Estimated by a model fitted to DFT

PrCd(110) [Pm-3m]/Ge2ON2(110) [Cmc21] junction
functional: estimated r²SCAN+rVV10
remark: this method failed a lab check: work of separation
work of separation: 2.55 J/m2

I-42d MgGeP2(110) on Fm-3m Li2Te(111)
functional: estimated r²SCAN+rVV10
work of separation: 0.45 J/m2

Cmcm FeAl6(100) on F-43m YNiSb(110)
functional: estimated r²SCAN+rVV10
remark: this method failed a lab check: work of separation
work of separation: 2.25 J/m2

TaB2(10-11) [P6/mmm]/TaC(100) [Fm-3m] junction
functional: estimated r²SCAN+rVV10
work of separation: 2.25 J/m2

AlTaO4(010) [Pbcn]/ScPtSb(110) [F-43m] junction
functional: estimated r²SCAN+rVV10
work of separation: 1.15 J/m2

NbO(110) [Pm-3m]/Mo2C(101) [Pbcn] junction
functional: estimated r²SCAN+rVV10
work of separation: 3.52 J/m2

Nb5Te4(110) [I4/m]/CuFeO2(01-12) [R-3m] junction
functional: estimated r²SCAN+rVV10
remark: this method failed a lab check: work of separation
work of separation: 0.77 J/m2

Ni(001) on Nb-ended NbB2(0001) (aluminium diboride structure)
functional: estimated r²SCAN+rVV10
remark: this method has passed no lab check, and failed one on pairs that react
work of separation: 5.38 J/m2